Machine-learning estimates, not calculations

formula & theory & remark & work of separation [J/m²] \\
\hline
Pm-3m Ti3AlN(100) on Fm-3m LaP(100) & estimated r2SCAN+rVV10 & this method failed a lab check: work of separation & 2.64 \\
hexagonal MoN(10-11)/orthorhombic OsP₂(010) & estimated r2SCAN+rVV10 & this method failed a lab check: work of separation & 2.86 \\
cubic ScPd₃(110)/cubic ThO₂(110) & estimated r2SCAN+rVV10 & this method failed a lab check: work of separation & 2.14 \\
cubic TiW(110) [bcc (110)]/orthorhombic LaRh(111) & estimated r2SCAN+rVV10 & - & 3.13 \\
P4/mbm Ta3B2(100) on P-3m1 Pd3P2S8(0001) & estimated r2SCAN+rVV10 & this method failed a lab check: work of separation & 2.41 \\
cubic YRh₂(110)/cubic ZrO₂(110) & estimated r2SCAN+rVV10 & this method failed a lab check: work of separation & 2.39 \\
hexagonal Nb₃S₄(10-10)/cubic Al(110) & estimated r2SCAN+rVV10 & - & 1.59 \\
cubic Li(110)/orthorhombic KAs(001) & estimated r2SCAN+rVV10 & this method failed a lab check: work of separation & 0.41 \\
trigonal Ta₂N(0001)/orthorhombic W₂C(010) & estimated r2SCAN+rVV10 & - & 5.96 \\
tetragonal Hf₃Si₂(110)/trigonal PdTe₂(0001) & estimated r2SCAN+rVV10 & - & 2.81 \\
orthorhombic Pt₂Ge₃(201)/tetragonal HfSiS(001) & estimated r2SCAN+rVV10 & - & 0.66 \\
cubic CuS₂(100)/tetragonal Ba₄As₂O(001) & estimated r2SCAN+rVV10 & this method failed a lab check: work of separation & 0.94 \\
R-3m NaYS2(0001) on P21/m PbTi3O7(001) & estimated r2SCAN+rVV10 & - & 1.02 \\
hexagonal AlTi₄N₃(0001)/orthorhombic Pd₇Se₄(100) & estimated r2SCAN+rVV10 & - & 4.22 \\
orthorhombic InI(010)/tetragonal InGaP₂(112) [zincblende (110)] & estimated r2SCAN+rVV10 & - & 0.41 \\
PbF₂(111) (fluorite type)/Tl(0001) interface & estimated r2SCAN+rVV10 & this method failed a lab check: a work of adhesion's change between two substrates & 0.45 \\
cubic Ge(110)/cubic MgSe(100) & estimated r2SCAN+rVV10 & - & 0.58 \\
P63/mmc Mg(0001) on I-42d AgAlS2(101) & estimated r2SCAN+rVV10 & this method failed a lab check: work of separation & 1.11 \\
tetragonal La₂O₂Te(103)/rhombohedral CsICl₂(10-11) & estimated r2SCAN+rVV10 & - & 1.11 \\
Cd(0001) on YB2(10−11) (aluminium diboride structure) & estimated r2SCAN+rVV10 & this method has passed no lab check, and failed one on pairs that react & 1.67 \\
P6/mmm YCo5(10-10) on Pm-3m LuMg(110) & estimated r2SCAN+rVV10 & - & 4.3 \\
I4/mcm W5Si3(100) on Fm-3m NbN(100) & estimated r2SCAN+rVV10 & - & 2.21 \\
I41/amd Sn(100) on F-43m GaSb(111)A & estimated r2SCAN+rVV10 & this method failed a lab check: work of separation & 0.73 \\
Cmcm ZrGe2(001) on R-3c Ti2O3(11-20) & estimated r2SCAN+rVV10 & - & 1.43 \\